Machine-learning estimates, not calculations

ML-HSE06 predicts that a vacant Hf site beside N on the O site in monoclinic HfO2 (remark: shallow levels aren't counted) has a ε(+3/+1) − E_V of 1.93 eV. ML-HSE06 gives C in place of one O atom paired with a K atom at an interstitial site in β-Ga2O3 (space group C2/m) (remark: shallow levels aren't counted) a +1/-1 ionization level above the VBM of 3.31 eV.